A fitted model's guesses

Calculations on AlMo4N5 (space group P63mc) with ML-DFT (r2SCAN) yield an average linear thermal expansion coefficient at 300 K of 5.3 ppm/°C.

Calculations on Co2O5Sr2 (space group Cm) with ML-r2SCAN, quasi-harmonic to first order yield a r²SCAN orientation-averaged coefficient of linear thermal expansion at 300 K of 13.2 ppm/°C.

With ML-r2SCAN, quasi-harmonic to first order, we obtain for CoF7Na3 (space group Cm) a r²SCAN orientation-averaged coefficient of linear thermal expansion at 300 K of 28.7 ppm/°C.

With ML-r2SCAN, quasi-harmonic to first order, we obtain for C3NbSc3Sn3Ta2 (space group P63mc) a r²SCAN orientation-averaged coefficient of linear thermal expansion at 300 K of 8.0 ppm/°C.

With ML-r2SCAN, quasi-harmonic to first order, we obtain for BaLa4O9Os (space group Pbcn) a r²SCAN orientation-averaged coefficient of linear thermal expansion at 300 K of 9.1 ppm/°C.

Calculations on AsMgO6Sb (space group Pmma) with ML-r2SCAN, quasi-harmonic to first order yield a r²SCAN orientation-averaged coefficient of linear thermal expansion at 300 K of 6.1 ppm/°C.

With ML-r2SCAN+rVV10, quasi-harmonic to first order, we obtain for SrCa3Se4 (space group P4/mmm) a r²SCAN orientation-averaged coefficient of linear thermal expansion at 300 K of 13.2 ppm/°C.

With ML-r2SCAN, quasi-harmonic to first order, we obtain for CdPd (space group P63/mmc) a r²SCAN orientation-averaged coefficient of linear thermal expansion at 300 K of 15.7 ppm/°C.

With ML-r2SCAN, quasi-harmonic to first order, we obtain for AuPd2Rh (space group R-3m) a r²SCAN orientation-averaged coefficient of linear thermal expansion at 300 K of 12.4 ppm/°C.

With ML-r2SCAN, quasi-harmonic to first order, we obtain for H12C10N3O4 (space group P43212) a r²SCAN orientation-averaged coefficient of linear thermal expansion at 300 K of 21.9 ppm/°C.

With ML-r2SCAN, quasi-harmonic to first order, we obtain for GdTaO4 (gadolinium tantalate) (space group C2/c) a r²SCAN orientation-averaged coefficient of linear thermal expansion at 300 K of 8.9 ppm/°C.

Calculations on I2SiY2 (space group P-3m1) with ML-r2SCAN, quasi-harmonic to first order yield a r²SCAN orientation-averaged coefficient of linear thermal expansion at 300 K of 15.4 ppm/°C.

With ML-DFT (r2SCAN), we obtain for ZrNi4Au (space group F-43m) an average linear thermal expansion coefficient at 300 K of 10.2 ppm/°C.

With ML-r2SCAN, quasi-harmonic to first order, we obtain for Rb2KInF6 (space group Fm-3m) a r²SCAN orientation-averaged coefficient of linear thermal expansion at 300 K of 25.2 ppm/°C.

With ML-DFT (r2SCAN), we obtain for BaLaNb2O6 (space group Cmmm) an average linear thermal expansion coefficient at 300 K of 7.5 ppm/°C.

With ML-r2SCAN+rVV10, we obtain for Y2Te3 (yttrium(III) telluride) (space group R-3m) an average linear thermal expansion coefficient at 300 K of 12.6 ppm/°C.

Calculations on AlGaGeN4Zn (space group I-4) with ML-r2SCAN, quasi-harmonic to first order yield a r²SCAN orientation-averaged coefficient of linear thermal expansion at 300 K of 4.0 ppm/°C.

Calculations on Ag3F12Fe2KLi2 (space group R3m) with ML-r2SCAN, quasi-harmonic to first order yield a r²SCAN orientation-averaged coefficient of linear thermal expansion at 300 K of 29.6 ppm/°C.

Calculations on V3SiN (space group Cmcm) with ML-DFT (r2SCAN) yield an average linear thermal expansion coefficient at 300 K of 7.6 ppm/°C.

Calculations on MgNiZn (space group Cmcm) with ML-r2SCAN, quasi-harmonic to first order yield a r²SCAN orientation-averaged coefficient of linear thermal expansion at 300 K of 16.8 ppm/°C.

Calculations on Ge4MnPt3 (space group P21/m) with ML-DFT (r2SCAN) yield an average linear thermal expansion coefficient at 300 K of 12.0 ppm/°C.

With ML-r2SCAN, quasi-harmonic to first order, we obtain for AsGeInSn (space group F-43m) a r²SCAN orientation-averaged coefficient of linear thermal expansion at 300 K of 6.1 ppm/°C.

Calculations on RbPaAs2O6 (space group R-3) with ML-DFT (r2SCAN) yield an average linear thermal expansion coefficient at 300 K of 11.4 ppm/°C.

Calculations on D8m pentatungsten trisilicide with ML-DFT (r2SCAN) yield an average linear thermal expansion coefficient at 300 K of 6.4 ppm/°C.